Surrogate-model predictions

surrogate HSE06 gives the carbon-selenium pair (CSi–SeO) in alpha-quartz SiO2 a binding energy (positive if they attract) (between neutral defects) of 1.14 eV.

surrogate HSE06 predicts that the calcium-vacancy pair (CaAl–VAl) in cubic AlAs (remark: shallow levels aren't counted) has a transition level below conduction band (-3/-4) of 0.18 eV.

ML-predicted r2SCAN predicts that Fe_{i} diffusion in orthorhombic YF3 (doubly positive) has a migration barrier of 1.53 eV.

ML-HSE06 gives Sb on Zn's site next to interstitial H in InGaZnO4 (P2/m) (an ordered alloy) (remark: shallow levels aren't counted) a transition level above valence band (+3/+2) of 1.69 eV.

ML-predicted HSE06 predicts that B on C's site next to interstitial Be in 4H-SiC (P63mc) has a binding energy (positive if they attract) (B_C(-1) + Be_i(+2) → B_C–Be_i(+1)) of 2.05 eV.

ML-predicted HSE06 gives Ge on Ga's site next to P on Ga's site in β-Ga2O3 (C2/m) a binding energy (positive if they attract) (between neutral defects) of 0.19 eV.

ML-HSE06 gives the boron-carbon pair (B_{Ge}–C_{i}) in diamond-cubic Ge a binding energy (positive if they attract) (Fermi level at the valence band's top) of 1.3 eV.

ML-HSE06 predicts that the indium-strontium pair (InZr–SrZr) in baddeleyite (ZrO2) has a binding energy (positive if they attract) (between neutral defects) of 0.85 eV.

ML-predicted HSE06 predicts that the lanthanum-manganese pair (La_{Si}–Mn_{i}) in beta-Si3N4 has a binding energy (positive if they attract) (between neutral defects) of 3.07 eV.

ML-HSE06 gives the zirconium-lithium pair (Zr_{Hf}–Li_{i}) in polar orthorhombic HfO2 (Pca21, no. 29) (remark: shallow levels aren't counted) a transition level below conduction band (+1/0) of 0.75 eV.

ML-HSE06 predicts that Cu on Ga's site next to Sb on Ga's site in wurtzite GaN (P63mc) has a binding energy (positive if they attract) (between neutral defects) of 5.73 eV.

ML-estimated HSE06 predicts that Ge migration by the interstitial mechanism in SnO (P4/nmm) (tetragonal, charge +4) has a migration barrier of 1.15 eV.

ML-HSE06 gives F on O's site next to W on Ge's site in rutile GeO2 (P42/mnm) (remark: shallow levels aren't counted) a transition level above valence band (+1/0) of 3.65 eV.

ML-estimated r2SCAN predicts that Bi_{i} diffusion in rutile TiO2 (net charge +5) has a migration barrier of 1.72 eV.

estimated HSE06 gives a bismuth substitutional next to vanadium at an interstitial site in c-Si a binding energy (positive if they attract) (Fermi level at mid-gap) of -0.15 eV.

estimated r2SCAN gives vacancy-mediated gold diffusion on the titanium sublattice in rocksalt TiC a migration barrier of 4.92 eV.